# Values estimated by a neural network (not first-principles results)

According to ML-r2SCAN+rVV10 shifted to the HSE06 gap, ordered Hg0.5Cd0.5S [Pmn21, No. 31] has an efficiency of an ideal solar cell 0.5 μm thick by direct absorption of 30.7 %.
At the ML-r²SCAN level, In4Ga5Sn2 [P2/m] shows a Debye temperature of 141 K.
According to ML-r2SCAN shifted to the HSE06 gap, RbMgRhF6 [Imma, No. 74] has a birefringence at 589 nm of 0.074.
At the ML-r²SCAN level, Bi6ThO12 [P1, No. 1] shows a total infrared intensity of 20408 km/mol.
At the ML-HSE06 level, Ni2Sn3Bi3Pd [F-43m] shows a predicted band gap with spin-orbit coupling of 0.00 eV.
At the ML-r2SCAN+rVV10 level, glassy Hf18.9Lu13.6Si5.3O48.5N13.7 (remark: a learned potential made the glass) shows a mean coordination of the cations of 5.75.
At the ML-HSE06 level, MgAu2O4 [I41/a, No. 88] shows a reflectance below the gap of 0.174.
At the ML-r2SCAN+rVV10 shifted to the HSE06 gap level, Cs2HgI2F2 [I4/mmm, No. 139] shows a refractive index at 589 nm (along c) of 2.16.
According to ML-r²SCAN, HfScTi3CoCu6Ir2 [C2, No. 5] has a states at Fermi level of 0.567 per eV per atom.
According to ML-r2SCAN+rVV10, BaSbS2F [P-1, No. 2] has a predicted gap slope with log volume of 2.70 eV.
According to ML-r2SCAN with HSE06 band edges, La3In on a Ge(001) substrate (remark: this method failed a lab check) has a hole barrier of 0.39 eV.
At the ML-r2SCAN with HSE06 band edges level, V3Pd on a 4H-SiC(000-1) substrate (remark: this method failed a lab check) shows a hole barrier of 1.96 eV.
According to ML-r²SCAN, Ge32PoSe31 [Pm-3m] has a predicted band gap with spin-orbit coupling of 0.10 eV.
According to ML-r²SCAN, Ba2LuNbO6 [P21/c, No. 14] has a predicted least direct gap slope with log volume of -1.98 eV.
According to ML-r2SCAN+U, MnSnF6 [Fm-3m, No. 225] (300 K) has a lattice thermal conductivity of 3.19 W/(m K).
At the ML-r²SCAN level, LaMg9Pd3 [C2/m, No. 12] shows a unscreened plasma energy of free electrons of 3.70 eV.